Rough figures, taken from calculations and perturbed at random

At the approximate HSE06 level, Zn(i)^0 in AlN (wurtzite) shows a diffusion barrier (within the (0 0 1) plane) of 0.1 eV.
At the approximate HSE06 level, the +1 state of the Br interstitial in bulk hexagonal BN shows a diffusion barrier (within the (0 0 1) plane) of 0.39 eV.
At the approximate HSE06 level, the Mg_Si-V_C complex in 4H-SiC in P63mc (remark: at or just beyond a band edge in HSE06) shows a (+2/+1) level measured from the valence band maximum of -0.79 eV.
At the approximate HSE06 level, Be on Ga's site next to Be on Ga's site in wurtzite GaN in P63mc (remark: the host may rearrange around Be_Ga–Be_Ga(+1)) shows a thermodynamic charge transition level (+1/-1) from the valence band of 0.8 eV.